Surrogate-model predictions

{"formula": "HfO2", "sg": "Pca21", "case": "Mg on Hf's site next to interstitial Co", "xc": "ML-predicted hybrid DFT (HSE06)", "binding energy of the complex (positive = bound) for (Mg_Hf-Co_i)³⁻ formed from Mg_Hf²⁻ + Co_i¹⁻ [eV]": 0.23}
{"formula": "monoclinic gallium oxide", "case": "I_O-V_Ga pair", "xc": "ML-estimated hybrid DFT (HSE06)", "remark": "shallow levels aren't counted", "trap level E_t − E_v (2+/1+) [eV]": 1.54}
{"formula": "3C-silicon carbide", "sg": "F-43m", "case": "C_Si-Zn_Si pair", "xc": "surrogate hybrid DFT (HSE06)", "remark": "shallow levels aren't counted", "trap level E_t − E_v (0/1-) [eV]": 0.5}
{"formula": "diamond cubic Si", "sg": "Fd-3m", "case": "interstitial N next to interstitial Ni", "xc": "surrogate hybrid DFT (HSE06)", "binding energy of the complex (positive = bound) for (N_i-Ni_i)⁰ formed from N_i⁰ + Ni_i⁰ [eV]": 0.76}